# Learned estimates of DFT results for known or invented materials (not simulated directly)

Calculations on SrCrO4B (Pnma) with ML-r2SCAN+U yield an elastic shear modulus of 66 GPa.
With ML-DFT-r2SCAN, we obtain for GeH8Pt3O12 (Pbcn) an elastic shear modulus of 39.6 GPa.
With ML-DFT-r2SCAN, we obtain for GaPd5Mn2 (Pbam) an elastic shear modulus of 61 GPa.
Calculations on PtCoFe4B2 (I4/mcm) with ML-DFT-r2SCAN yield an elastic shear modulus of 78 GPa.
Calculations on Rb2Ge2Se5 (I-42m) with ML-r2SCAN+rVV10 yield an elastic shear modulus of 7.6 GPa.
Calculations on Tc2CF2 (P-3m1) with ML-DFT-r2SCAN yield an elastic shear modulus of 37.7 GPa.
Calculations on C14H10Ag2O6 (P2_1/c) with ML-r2SCAN+rVV10 yield an elastic shear modulus of 9.3 GPa.
Calculations on PtRhNi6 (P4/mmm) with ML-DFT-r2SCAN yield an elastic shear modulus of 99 GPa.
Calculations on SbCuSc2Se4 (Cmcm) with ML-r2SCAN+rVV10 yield an elastic shear modulus of 30.7 GPa.
With ML-DFT-r2SCAN, we obtain for Mg4TiNb3Si8Pd16 (P3m1) an elastic shear modulus of 57 GPa.
Calculations on Sc7La3O14 (P1) with ML-DFT-r2SCAN yield an elastic shear modulus of 79 GPa.
With ML-DFT-r2SCAN, we obtain for Rh4HfLa2As3 (P-4m2) an elastic shear modulus of 46.3 GPa.
With ML-DFT-r2SCAN, we obtain for GaCu2Ca2 (Immm) an elastic shear modulus of 27.8 GPa.
With ML-DFT-PBEsol, we obtain for Co2BaGe (P6_3/mmc) an elastic shear modulus of 30.7 GPa.
With ML-r2SCAN+rVV10, we obtain for ZrLi2TeO6 (R3) an elastic shear modulus of 93 GPa.
Calculations on Ca2GeSe4 (I-42m) with ML-r2SCAN+rVV10 yield an elastic shear modulus of 6.9 GPa.